Formula & Method & Electron barrier [eV] \\
\hline
Ir (001)/Y2Si2O7 (111) & ML-r2SCAN+rVV10 with HSE06 band edges & 2.97 \\
V (110)/YTaO4 (010) & ML-r2SCAN+rVV10 with HSE06 band edges & 1.23 \\
Rh (111)/corundum-structured Ga2O3 (01−12) & ML-r2SCAN+rVV10 with HSE06 band edges & 1.68 \\
Cu (111)/β-silicon nitride-structured Si3N4 (0001) & ML-r2SCAN+rVV10 with HSE06 band edges & 3.81 \\
Al3Sc(111) on PbWO4(101) (scheelite structure) & ML-r2SCAN+rVV10 with HSE06 band edges & 1.38 \\
Ca (001)/Li2O (110) & ML-r2SCAN+rVV10 with HSE06 band edges & 2.19 \\
Tl (0001)/LiF (110) & ML-r2SCAN+rVV10 with HSE06 band edges & 5.68 \\
NiAl(110) on GeO2(110) (rutile structure) & ML-r2SCAN+rVV10 with HSE06 band edges & 0.68 \\
Ga (010)/ZnO (10−10) & ML-r2SCAN+rVV10 with HSE06 band edges & -0.09 \\
Bi (0001)/LiNbO3 (11−20) & ML-r2SCAN+rVV10 with HSE06 band edges & 0.95 \\
Nb(110) on Y2SiO5(001) (X2 oxyorthosilicate structure) & ML-r2SCAN+rVV10 with HSE06 band edges & 2.40 \\
Ir(111) on LiYF4(112) (scheelite structure) & ML-r2SCAN+rVV10 with HSE06 band edges & 4.90 \\
Cu3Au(111) on GaN(10−10) (wurtzite structure) & ML-r2SCAN+rVV10 with HSE06 band edges & 1.52 \\
Ba (110)/corundum-structured Ga2O3 (0001) & ML-r2SCAN+rVV10 with HSE06 band edges & 0.12 \\
K (110)/SrHfO3 (001) & ML-r2SCAN+rVV10 with HSE06 band edges & 1.01 \\
Pt(111) on LiGaO2(010) (β-NaFeO2 structure) & ML-r2SCAN+rVV10 with HSE06 band edges & 2.18 \\
K(110) on CaMoO4(001) (scheelite structure) & ML-r2SCAN+rVV10 with HSE06 band edges & 0.21 \\
Ga (010)/diamond-structured C (111) & ML-r2SCAN+rVV10 with HSE06 band edges & 3.90 \\
Rh (001)/β-gallia-structured Al2O3 (100) & ML-r2SCAN+rVV10 with HSE06 band edges & 2.91 \\
Ti(0001) on CdF2(111) (fluorite structure) & ML-r2SCAN+rVV10 with HSE06 band edges & 0.24 \\
Os (0001)/β-gallia-structured Ga2O3 (100) & ML-r2SCAN+rVV10 with HSE06 band edges & 0.62 \\
Al (111)/Sb2O3 (100) & ML-r2SCAN+rVV10 with HSE06 band edges & 0.93 \\
Cd (0001)/YF3 (010) & ML-r2SCAN+rVV10 with HSE06 band edges & 3.36 \\
Al(111) on Si2N2O(110) (sinoite structure) & ML-r2SCAN+rVV10 with HSE06 band edges & 3.76 \\
V (110)/CaTiO3 (100) & ML-r2SCAN+rVV10 with HSE06 band edges & -0.01 \\
TiAl(101) on YPO4(100) (zircon structure) & ML-r2SCAN+rVV10 with HSE06 band edges & 3.06 \\
Cr (110)/quartz-structured GeO2 (0001) & ML-r2SCAN+rVV10 with HSE06 band edges & 0.93 \\
CoAl(110) on SrO-ended SrTiO3(001) (cubic perovskite structure) & ML-r2SCAN+rVV10 with HSE06 band edges & 0.89 \\
Os (0001)/KCl (110) & ML-r2SCAN+rVV10 with HSE06 band edges & 2.87 \\
Os (0001)/Sr-terminated SrSnO3 (010) & ML-r2SCAN+rVV10 with HSE06 band edges & 0.52 \\
Au (001)/LaGaO3 (120) & ML-r2SCAN+rVV10 with HSE06 band edges & 2.91 \\
Co (0001)/ZnF2 (110) & ML-r2SCAN+rVV10 with HSE06 band edges & 1.70 \\